1. tetragonal Zr2TiN4 (I-42d, tetragonal): ML-r2SCAN+rVV10 bulk modulus 227 GPa
2. glassy Hf0.51Ta0.44Ge0.05O2.22: ML-r2SCAN+rVV10 (remark: a learned potential made the glass) density 8.39 g/cm³
3. glassy silicon boron oxynitride (B/(Si+B) = 0.17, N/(N+O) = 0.38): ML-r2SCAN meta-GGA (remark: a learned potential made the glass) static dielectric constant 5.14
4. cubic rubidium bromide (100)/cubic zinc sulfide (110) interface: ML-r2SCAN+rVV10 with HSE06 band edges valence offset (film less substrate) -0.79 eV
5. glassy Ge0.04As0.55Te0.41: ML-r2SCAN with HSE06's shift (remark: a learned potential made the glass; this method failed a lab check) estimated Tauc gap 0.69 eV
6. triclinic magnesium pyrovanadate (001) contacted by orthorhombic titanium digermanide (010): ML-r2SCAN+rVV10 with HSE06 band edges (remark: this method failed a lab check) electron barrier 0.46 eV
7. rhombohedral CaLi3V4O12 (R-3, rhombohedral): ML-HSE06 hybrid DFT estimated band gap 2.30 eV
8. glassy Al0.35Hf0.28Ti0.2Zr0.17O1.825: ML-r2SCAN meta-GGA (remark: a learned potential made the glass) static dielectric constant 17.6
9. triclinic Mn3Si4O12 (P-1, triclinic), 300 K: ML-r2SCAN+U isotopically pure lattice thermal conductivity 3.4 W/(m K)
10. NiCrO4 (R-3), (0001) surface: ML-r2SCAN+U+rVV10 ionization energy 8.44 eV
11. Pd2B on InAs(001): ML-r2SCAN meta-GGA interface energy 0.54 J/m²
12. orthorhombic Si3S4(100) slab (P212121, orthorhombic): ML-r2SCAN+rVV10 surface energy 0.19 J/m2
13. Zr2Pd on H-terminated diamond(111): ML-r2SCAN with HSE06 band edges (remark: this method failed a lab check) electron barrier 4.34 eV
14. tetragonal Zn2GeON2 (I-4m2, tetragonal): ML-r2SCAN meta-GGA electronic permittivity 5.20
15. amorphous SiO2–HfO2 dielectric stack whose Mg–Tm–O interlayer contains 3.6×10¹⁴ cations per square centimetre (50% Mg and 50% Tm): ML-r2SCAN meta-GGA (remark: a learned potential made the glass; this method failed a lab check; the HfO2 is largely crystalline) threshold shift -0.286 V
16. gallium nitride with an Y0.9La0.1O1.5 overlayer: ML-r2SCAN with hybrid band edges (remark: a learned potential made the glass; this method failed a lab check) electron barrier 1.41 eV
17. tetragonal dicalcium germanate (Ca2GeO4) (I4/mmm, tetragonal), C_Ge: ML-r2SCAN with HSE06 band edges (remark: further charges may be stable) transition level above valence band (0/-1) 4.26 eV
18. glassy Sb0.25Te0.44S0.31: ML-r2SCAN+rVV10 (remark: a learned potential made the glass) formation energy -0.03 eV/atom
19. Li2Ba3Se2F4 (I4/mmm), (105) surface: ML-r2SCAN meta-GGA ionization energy 3.87 eV
20. Ba5Lu4Te4S7 (Imm2), neutral Lu vacancy, Lu-rich: ML-r2SCAN+rVV10 formation energy 6.95 eV
21. glassy As0.18Sb0.15Se0.67: ML-HSE06 hybrid DFT (remark: a learned potential made the glass) estimated gap without tail states 1.83 eV
22. glassy Al0.42Bi0.41Si0.17O1.585: ML-r2SCAN+rVV10 (remark: a learned potential made the glass) formation energy -2.42 eV/atom
23. amorphous Ir64La19Si13W4 oxide: ML-r2SCAN meta-GGA (remark: a learned potential made the glass) static dielectric constant 14.8
24. hafnium silicate–AuY interface: ML-r2SCAN meta-GGA (remark: a learned potential made the glass) unrelaxed work of separation 2.08 J/m²
25. gallium arsenide–Al0.0625Ga0.9375P0.875Sb0.125 heterointerface on a (110) Zn0.125Mg0.875S substrate: ML-HSE06 + SOC (remark: this method failed a lab check) electron barrier from the first layer into the second 0.18 eV
26. orthorhombic GdCoIn2(010) slab (Cmcm, orthorhombic): an ML model of the study of adsorption in HSE06 (starting from r2SCAN's structures) adsorption energy of CO by HSE06 -1.17 eV
27. orthorhombic La2TiO5: ML-r2SCAN+U estimated band gap 3.99 eV
28. Li2Cr2GeS6 (C2/m), (40-1) surface, from the bulk band edges: ML-HSE06 hybrid DFT ionization energy 6.48 eV
29. MgBeSiB5 (P21/c): ML-r2SCAN, quasi-harmonic to first order mean linear thermal expansion at 300 K by r2SCAN 6.5 10⁻⁶/K
30. ZrPd3/6H-SiC(0001): ML-r2SCAN meta-GGA interface energy 1.55 J/m²
31. BaTi0.75Sn0.25O3–KNb0.25Ta0.75O3 heterointerface on a (001) CaZr0.75Hf0.25O3 substrate: an ML model of a dielectric-dependent hybrid + SOC (remark: this method failed a lab check) electron barrier from the first layer into the second -0.10 eV
32. monoclinic NbSN (P21/c, monoclinic), 300 K: ML-r2SCAN meta-GGA isotopically pure lattice thermal conductivity 21.1 W/(m K)